Calculated results with some random noise added

1. monoclinic Ga2O3, complex of germanium at a gallium site and a gallium vacancy: approximate HSE06 (remark: the host may rearrange around Ge_Ga–v_Ga(+1)) CBM-referenced depth of ε(+1/0) 3.32 eV
2. monoclinic ZrO2, Sc_Zr-Ti_Zr pair: approximate HSE06 binding energy of the pair in charge state -1 0.05 eV
3. bixbyite Y2O3, complex of the V_Y defect and Ca occupying one Y site at nearest-neighbour separation: approximate HSE06 (remark: the host may rearrange around Ca_Y–v_Y(-1)) location of ε(-1/-3) above the valence band edge 1.8 eV
4. 4H-SiC, N_C-O_i pair: approximate HSE06 binding energy of the +1 complex 0.24 eV
5. monoclinic HfO2 [P21/c], 1NN complex of the W_Hf substitutional defect with La occupying one Hf site: approximate HSE06 binding energy for La_Hf(-1) + W_Hf(+2) → La_Hf–W_Hf(+1) 0.66 eV
6. wurtzite GaN, -2 state of Sn substituting Ga and migrating via a Ga vacancy: approximate HSE06 activation energy for migration (within the (0 0 1) plane) 2.37 eV
7. GeO2, Br_i [-1], rutile: approximate r2SCAN diffusion barrier (in all three dimensions) 0.7 eV
8. diamond, V_C defect immediately neighbouring Sn on the C sublattice: approximate HSE06 transition level for -1/-2 relative to the VBM 3.06 eV
9. bixbyite Sc2O3, nearest-neighbour pair of substitutional F on the O site and interstitial H: approximate HSE06 position of the +2/0 level above the VBM 3.74 eV
10. zircon-type ZrSiO4, vacancy left by a missing O atom immediately neighbouring La occupying one Zr site: approximate HSE06 neutral binding energy 2.93 eV
11. sinoite (Si2N2O), P substituting for Si next to P replacing a Si atom: approximate HSE06 charge-neutral pair binding energy 3.76 eV
12. NiSi2, Re_Ni bound to a nearest-neighbour Ni vacancy, fluorite-type: approximate r2SCAN (remark: The final single points moved r2SCAN's barrier by +0.30 eV, so it depends on the k-points, or on which electronic state a run finds; In r2SCAN the search met a form with two or more host atoms on other elements' sites, 2.6 eV under the path's top; The r2SCAN search in 96 sites also met a path whose top is at only about 2.8 eV) energy barrier for diffusion (excluding formation) (in all three dimensions) 4.83 eV